Crystal & Symmetry & Method & Remark & Result \\
\hline
amorphous phosphorus zirconium oxide (Zr/(P+Zr) = 0.45) & - & ML-r2SCAN & a learned potential made the glass & static dielectric constant 10 \\
Cl₄F₂TiTl₂ & C2/m & ML-r²SCAN+rVV10 & - & estimated VBM–CBM gap 2.2 eV \\